Note: every value here is a machine-learned estimate of the named method's result; none was calculated or measured. Some random noise has been added.

With exchange and correlation described by estimated r2SCAN+rVV10, the impurity-modified work of separation for MoO2(010) (tugarinovite structure) covered first with Si at 1/3 monolayer coverage and then with Au(001) (remark: this method has passed no lab check, and failed one on pairs that react) is about 1.2 J/m2.
The estimated r2SCAN value of the separation energy per unit area (after relaxation, impurity kept on the side that minimizes the energy) for the Rh(001)-on-PdCoO2(01-12) (delafossite structure) interface carrying 1.0e15 atoms/cm² of O (remark: not checked against measurements) is 1.0 J/m2.
With estimated r2SCAN+rVV10, the relaxed adhesion energy (work per area to split the interface, minimized over which surface keeps the impurity) for an interface holding O at a dose of 2.5e14 cm^-2 between Tl(0001) and Mo2C(110) (ζ-Fe2N structure) (remark: this method has passed no lab check, and failed one on pairs that react) is 1.7 J/m².
Estimated r2SCAN | TiN(001) on rock salt-type HfC(001) with 11.7 atoms of Mn per square nanometre trapped beneath the film (remark: not checked against measurements) | relaxed work of separation | 3.4 J/m²
The relaxed work of separation (impurity left on the energetically preferred surface) obtained with estimated r2SCAN+rVV10 for Re(0001) bonded to MoC(10-10) (tungsten carbide structure) with an amount of C equivalent to 1/3 ML in between (remark: this method has passed no lab check, and failed one on pairs that react) is 4.4 J/m².
For the interfacial work of separation (both surfaces relaxed, impurity retained by the one that binds it more strongly) of the Sn(100)/rock salt-type NbN(001) interface after the addition of a sheet density of 7.2e14 C atoms per cm² (remark: not checked against measurements), estimated r2SCAN yields 0.3 J/m².
The entry for Bi(0001) on ZrSiO4(101) (zircon structure) with F at 12.2 atoms per nm² between them (remark: this method failed a lab check: a work of adhesion's change between two substrates) records the estimated r2SCAN+rVV10 separation energy per unit area (after relaxation, impurity kept on the side that minimizes the energy) as 1.35 J/m2.
For CuAu(101) on TiSi(210) (FeB structure) with a sheet density of 1.0e15 H atoms per cm² trapped beneath the film (remark: this method has passed no lab check, and failed one on pairs that react), the relaxed separation energy per unit area at the estimated r2SCAN+rVV10 level of theory is 1.82 J/m².
The estimated r2SCAN+rVV10 value of the relaxed separation work for a film of In(101) on ZrO2(111) (baddeleyite structure) with 11.5 atoms of N per square nanometre at the interface (remark: this method failed a lab check: a work of adhesion's change between two substrates) is 0.65 J/m².
According to estimated r2SCAN, the relaxed interfacial work of separation for Pt(111) on Ga-ended 211 MAX-type Ti2GaC(0001) with 3/4 ML of C where the two meet (remark: not checked against measurements) equals 1.5 J/m².
Entry for the Pt(111)/MgO(110) (rock salt structure) interface with 9.2e14 atoms/cm² of B (remark: not checked against measurements): estimated r2SCAN relaxed work of separation (cost per unit area of detaching the film, with the impurity on the more favourable face) = 2.60 J/m2.
For Cd(0001) in contact with HfO2(001) (baddeleyite structure) across an interface containing 0.45 ML of H (remark: this method failed a lab check: a work of adhesion's change between two substrates), the estimated r2SCAN+rVV10 relaxed work of adhesion is 0.3 J/m².
Result for TiN(001)/fluorite-type CaF2(110) with a sheet density of 6.0e14 Mn atoms per cm² between film and substrate (remark: not checked against measurements), estimated r2SCAN level, interfacial work of separation: 0.8 J/m2.
Method: estimated r2SCAN+rVV10; property: relaxed separation energy per unit area; structure: Rh(111) bonded to orthorhombic perovskite-type LaScO3(001) with 1/2 ML of F in between (remark: this method failed a lab check: a work of adhesion's change between two substrates); value: 2.3 J/m².
The predicted relaxed separation work for a film of Sb(0001) on HfO2(-111) (baddeleyite structure) with 1.88 ML of Cl at the interface (remark: this method failed a lab check: a work of adhesion's change between two substrates), using estimated r2SCAN+rVV10, is 0.2 J/m2.
Our estimated r2SCAN estimate of the film-substrate work of separation (including relaxation, with the impurity remaining on the surface where it is more stable) for Sn(100) on Mo2B(101) (CuAl2 structure) with 1/4 ML of O where the two meet (remark: not checked against measurements) is 1.8 J/m2.
